Learned estimates of DFT results for real and hypothetical materials:

[ML-r2SCAN on a learned potential's paths] O5 Si2 Sr1 (space group #2), Sr vacancy migration, ion charge: 2, path: the easiest: migration barrier = 3.1 eV
[ML-r2SCAN on a learned potential's paths] Ag1 Ca2 Ga3 (space group #69), Ca vacancy migration, path: the easiest: migration barrier = 1.2 eV
[ML-r2SCAN on a learned potential's paths] CaZn2TeO6 (space group C2/c), Ca migration by the vacancy mechanism, charge: 2, path: the easiest: migration barrier = 1.7 eV
[ML-r2SCAN on a learned potential's paths] Gd1 I3 O10 Zn1 (space group #8), Gd vacancy migration, ion charge: 2, path: the easiest: migration barrier = 2.4 eV
[ML-HSE06 on a learned potential's paths] La3 Lu1 O6 (space group #206), Laᵢ diffusion, ion charge: 3, path: the easiest: migration barrier = 1.0 eV
[ML-HSE06 on a learned potential's paths] Cu3 P1 S4 (space group #31), Cu vacancy migration, ion charge: 1, path: the easiest: migration barrier = 0.7 eV
[ML-r2SCAN on a learned potential's paths] Mn (space group #194), Mnᵢ diffusion, path: the easiest: migration barrier = 0.5 eV
[ML-HSE06 on a learned potential's paths] O11 Pt2 Ti3 Y2 (space group #12), O vacancy migration, ion charge: -2, path: the easiest: migration barrier = 1.0 eV
[ML-r2SCAN on a learned potential's paths] Cd1 Ga2 Ni3 (space group #123), Cd vacancy migration, path: the easiest: migration barrier = 0.4 eV
[ML-r2SCAN on a learned potential's paths] Mg10 P14 Sb2 Si7 (space group #2), Mg vacancy migration, ion charge: 2, path: the easiest: migration barrier = 0.9 eV
[ML-r2SCAN on a learned potential's paths] Ni4 Pt1 Rh1 (space group #123), Ni vacancy migration, path: the easiest: migration barrier = 1.0 eV
[ML-r2SCAN on a learned potential's paths] Ag1 Al1 O2 (space group #166), Agᵢ diffusion, ion charge: 1, path: the easiest: migration barrier = 0.1 eV
[ML-r2SCAN+rVV10 on a learned potential's paths] As2 Se3 (space group #60), Se vacancy migration, ion charge: 2, path: the easiest: migration barrier = 0.7 eV
[ML-r2SCAN on a learned potential's paths] Rh16 S7 (space group #217), Sᵢ diffusion, path: the easiest: migration barrier = 0.9 eV
[ML-r2SCAN on a learned potential's paths] KCu4Te4Se (space group P6322), Te migration by the vacancy mechanism, path: the easiest: migration barrier = 0.6 eV
[ML-HSE06 on a learned potential's paths] Be3 Ca1 O4 (space group #40), O vacancy migration, ion charge: -2, path: the easiest: migration barrier = 1.0 eV
[ML-HSE06 on a learned potential's paths] Ag2 S4 Tl2 Zr1 (space group #12), Zr vacancy migration, ion charge: 1, path: the easiest: migration barrier = 1.5 eV
[ML-HSE06 on a learned potential's paths] Ca2 P3 (space group #12), Ca vacancy migration, ion charge: 2, path: the easiest: migration barrier = 1.1 eV
[ML-HSE06 on a learned potential's paths] O5 Ta2 (space group #12), O vacancy migration, ion charge: -2, path: the easiest: migration barrier = 1.0 eV
[ML-r2SCAN on a learned potential's paths] AsCO (space group C2/m), O migration by the vacancy mechanism, charge: -2, path: the easiest: migration barrier = 0.8 eV
[ML-HSE06 on a learned potential's paths] Mg1 O4 W1 (space group #88), Mg vacancy migration, ion charge: 2, path: the easiest: migration barrier = 1.4 eV
[ML-r2SCAN on a learned potential's paths] CoB (space group P-6m2), B migration by the interstitial mechanism, path: the easiest: migration barrier = 1.1 eV
[ML-HSE06 on a learned potential's paths] La2 S3 (space group #70), La vacancy migration, ion charge: 3, path: the easiest: migration barrier = 1.3 eV
[ML-HSE06 on a learned potential's paths] Mo6 N20 Sr3 Y6 (space group #8), Y vacancy migration, ion charge: 2, path: the easiest: migration barrier = 2.3 eV
[ML-r2SCAN+rVV10 on a learned potential's paths] Sr3WO6 (space group P21/c), O migration by the vacancy mechanism, charge: -2, path: the easiest: migration barrier = 0.8 eV
[ML-HSE06 on a learned potential's paths] Al1 Co1 O3 (space group #194), O vacancy migration, ion charge: -2, path: the easiest: migration barrier = 2.2 eV
[ML-r2SCAN on a learned potential's paths] Si2 Ti1 (space group #191), Siᵢ diffusion, path: the easiest: migration barrier = 0.3 eV
[ML-r2SCAN on a learned potential's paths] Ba1 Cu2 O4 (space group #88), O vacancy migration, ion charge: -2, path: the easiest: migration barrier = 1.2 eV
[ML-r2SCAN+U on a learned potential's paths] Be3 Hg1 O4 (space group #29), O vacancy migration, path: the easiest: migration barrier = 1.3 eV
[ML-r2SCAN on a learned potential's paths] RbGa3P6O20 (space group C2221), Rb migration by the vacancy mechanism, charge: 2, path: the easiest: migration barrier = 1.1 eV
[ML-HSE06 on a learned potential's paths] K1 Na1 Te1 (space group #129), Na vacancy migration, ion charge: 1, path: the easiest: migration barrier = 0.5 eV
[ML-HSE06 on a learned potential's paths] Hf3 N4 (space group #62), N vacancy migration, ion charge: -3, path: the easiest: migration barrier = 1.7 eV